# Estimates from a network trained on simulations for materials that may not exist

ML-r2SCAN+rVV10 run on LiInCl4O12 bilayer (remark: this method failed a lab check) finished: W_sep = 0.316 J/m²
ML-r2SCAN+rVV10 run on ThSe3 bilayer (remark: this method failed a lab check) finished: W_sep = 0.277 J/m²